Y2Co3Al (P4/mmm), neutral Y vacancy, Y-rich by ML-DFT (r2SCAN) => E$_{f}$ 2.45 eV
Y16InSi11 (P-4), neutral In vacancy, In-rich by ML-DFT (r2SCAN) => E$_{f}$ 1.55 eV
Mg$_{4}$As$_{2}$Te (I$\bar{4}$2d), neutral tellurium vacancy (V$_{\mathrm{Te}}$), Te-rich growth conditions by ML-r2SCAN+rVV10 => E$_{f}$ 3.91 eV
RuSmSr$_{2}$O$_{6}$ (P2$_{1}$/c), neutral samarium vacancy (V$_{\mathrm{Sm}}$), Sm-rich growth conditions by ML-DFT (r2SCAN) => E$_{f}$ 10.99 eV
Tl$_{8}$Sb$_{7}$N (F$\bar{4}$3m), neutral thallium vacancy (V$_{\mathrm{Tl}}$), Tl-rich growth conditions by ML-DFT (r2SCAN) => E$_{f}$ 0.66 eV
fcc titanium, neutral vacancy (V$_{\mathrm{Ti}}$), Ti-rich growth conditions by ML-DFT (r2SCAN) => E$_{f}$ 1.99 eV
ferrobustamite (FeCa$_{5}$Si$_{6}$O$_{18}$), neutral oxygen vacancy (V$_{\mathrm{O}}$), O-rich growth conditions by ML-r2SCAN+U => E$_{f}$ 5.88 eV
Ir$_{2}$Sb$_{3}$ (P6$_{3}$/mmc), neutral antimony vacancy (V$_{\mathrm{Sb}}$), Sb-rich growth conditions by ML-DFT (r2SCAN) => E$_{f}$ 1.79 eV